| compound | symmetry | system | theory | migration barrier [eV] |
|---|---|---|---|---|
| Rh8TiZrC8 | #63 | Rh vacancy diffusion, path: the easiest | ML-r2SCAN on a learned potential's paths | 2.1 |
| Al5LaTe6S3 | #2 | Te vacancy diffusion, ion charge: -2, path: the easiest | ML-r2SCAN on a learned potential's paths | 1.2 |